Within ML-r2SCAN+rVV10, SiSnSe3 (space group C2/m, #12) is found to have a predicted Eg (direct) of 1.16 eV. Within ML-r²SCAN, Cs2PaWO6 (space group I4/mmm) is found to have a predicted Eg (direct) of 0.61 eV. Within ML-GW (G₀W₀@r2SCAN), TiTh2Sr4GeO12 (space group Pbam, #55) is found to have a predicted Eg (direct) of 5.21 eV. Within ML-r2SCAN+U+rVV10, the titanium scandium oxide TiSc2O6 (space group P-1, #2) is found to have a predicted Eg (direct) of 3.20 eV. the thallium lead zirconium telluride Tl2Pb2ZrTe5 (space group P4_1, #76) was studied in ML-HSE06, where its predicted Eg (direct) equals 1.25 eV. Within ML-r²SCAN, the sodium chloride NaCl (space group P6_3/mmc, #194) is found to have a predicted Eg (direct) of 5.60 eV. RbTlAg2PtAu2F12 (space group P-3m1) was studied in ML-r²SCAN, where its predicted Eg (direct) equals 1.01 eV. ordered Sr0.75Ca0.25S (space group Cmmm, #65) was studied in ML-HSE06, where its predicted Eg (direct) equals 3.54 eV. C10H6O6 (space group I-43m, #217) was studied in ML-r²SCAN, where its predicted Eg (direct) equals 3.47 eV. CdTeF6 (space group Fm-3m, #225) was studied in ML-HSE06, where its predicted Eg (direct) equals 5.12 eV. CuKTeO4 (space group P1, #1) was studied in ML-HSE06, where its predicted Eg (direct) equals 2.35 eV. Within ML-r²SCAN, CoFeTaHfAs2 (space group Pmm2, #25) is found to have a predicted Eg (direct) of 1.28 eV. Within ML-r²SCAN, VCdCuCaS4 (space group Pc, #7) is found to have a predicted Eg (direct) of 0.65 eV. Within ML-r²SCAN, Zr8W16O63Te (space group R3) is found to have a predicted Eg (direct) of 1.81 eV. Within ML-HSE06, Tl2NbBr2I4 (space group C2/m) is found to have a predicted Eg (direct) of 1.44 eV. Within ML-r2SCAN+rVV10, P16H19ClFN (space group P-1, #2) is found to have a predicted Eg (direct) of 3.02 eV. KCuCF6 (space group P21/c) was studied in ML-r²SCAN, where its predicted Eg (direct) equals 1.67 eV. K6Te15W7Se26 (space group P3, #143) was studied in ML-HSE06, where its predicted Eg (direct) equals 1.45 eV. Within ML-r2SCAN+U, the technetium niobium oxide Tc3NbO8 (space group Cmc2_1, #36) is found to have a predicted Eg (direct) of 0.90 eV. ordered BeZnCdSe1.5S1.5 (space group P4_2/mmc, #131) was studied in ML-HSE06, where its predicted Eg (direct) equals 2.54 eV. Within ML-r2SCAN+rVV10, the mercury hafnium iodide HgHfI6 (space group R-3, #148) is found to have a predicted Eg (direct) of 1.75 eV. Within ML-HSE06, CrPF6 (space group P6_3/mmc, #194) is found to have a predicted Eg (direct) of 4.78 eV. Within ML-HSE06, ScTl2Bi3Te3S4 (space group Fdd2) is found to have a predicted Eg (direct) of 1.10 eV. the nickel uranium oxide NiU3O10 (space group Fm-3m, #225) was studied in ML-r2SCAN+U, where its predicted Eg (direct) equals 2.14 eV. Within ML-r2SCAN+rVV10, Ge5Se4O (space group C2/m, #12) is found to have a predicted Eg (direct) of 0.31 eV. Within ML-r2SCAN+rVV10, the silver fluoride AgF3 (space group C2/m, #12) is found to have a predicted Eg (direct) of 0.97 eV. Within ML-r²SCAN, the strontium zirconium oxide Sr4Zr3O10 (space group I4/mmm, #139) is found to have a predicted Eg (direct) of 4.13 eV. Within ML-GW (G₀W₀@r2SCAN), ordered Hg0.5Mg0.5Te (space group I-42d, #122) is found to have a predicted Eg (direct) of 1.90 eV. the magnesium aluminum tin antimonide MgAl2SnSb4 (space group I-4, #82) was studied in ML-HSE06, where its predicted Eg (direct) equals 1.21 eV. Within ML-rev-vdW-DF2, ordered Bi2Te2.5S0.5 (space group P2/m, #10) is found to have a predicted Eg (direct) of 0.21 eV. ordered Cd1.2Hg0.8SnTe4 (space group I-4, #82) was studied in ML-HSE06+D3, where its predicted Eg (direct) equals 0.97 eV. the barium yttrium ruthenium oxide Ba3YRu2O9 (space group C2/m, #12) was studied in ML-HSE06, where its predicted Eg (direct) equals 1.42 eV.